Estimated by a model fitted to DFT

We ran ML-predicted r²SCAN+rVV10 on R-3c Ni3C(01-12) on Pna21 BeSiN2(010) (remark: this method failed a lab check: work of separation) and found that its separation work is 2.9 J m⁻². When rhombohedral Ge4As2Te7(0001) with a rhombohedral Bi2Te2S(0001) overlayer is calculated with ML-predicted r²SCAN+rVV10, the separation work is 0.32 J m⁻². We ran ML-predicted r²SCAN+rVV10 on cubic SrO(100) with a perovskite Ti3AlN(100) overlayer (remark: this method failed a lab check: work of separation) and found that its separation work is 1.05 J m⁻². When P63/mmc Co(10-10) on P63/mmc AlTi4N3(0001) is calculated with ML-predicted r²SCAN+rVV10, the separation work is 5.27 J m⁻².